Surrogate-model predictions

* wurtzite aluminum nitride, Fe interstitial adjacent to Al-site W: surrogate HSE06 (remark: shallow levels aren't counted) transition level above valence band (+4/+3) 0.81 eV
* ferroelectric orthorhombic hafnia, Mn interstitial adjacent to Hf-site Si: estimated HSE06 (remark: shallow levels aren't counted) transition level above valence band (+4/+3) 1.6 eV
* monoclinic zirconium dioxide, Co interstitial adjacent to Zr-site Li: surrogate HSE06 (remark: shallow levels aren't counted) transition level above valence band (-1/-2) 3.54 eV
* InGaZnO4 (IGZO) (space group P2/m), O-site Se adjacent to Zn-site Li, atomically ordered alloy: estimated HSE06 (remark: shallow levels aren't counted) transition level above valence band (0/-1) 1.62 eV
* diamond cubic silicon (space group Fd-3m), interstitial Si adjacent to the Li interstitial: estimated HSE06 (remark: shallow levels aren't counted) transition level above valence band (0/-1) 0.88 eV
* alpha-quartz silica, interstitial Si adjacent to Si-site Li: surrogate HSE06 (remark: shallow levels aren't counted) transition level above valence band (-1/-3) 6.76 eV
* 3C-silicon carbide (space group F-43m), O interstitial adjacent to C-site Cl: ML-estimated HSE06 (remark: shallow levels aren't counted) transition level above valence band (+2/+1) 1.48 eV
* β-Ga2O3 (space group C2/m), Ti on Ga's site next to W on Ga's site: ML-HSE06 (remark: shallow levels aren't counted) transition level above valence band (+1/0) 3.54 eV
* α-aluminum oxide (space group R-3c), O-site Se adjacent to Al-site Mg: ML-estimated HSE06 (remark: shallow levels aren't counted) transition level above valence band (0/-1) 2.66 eV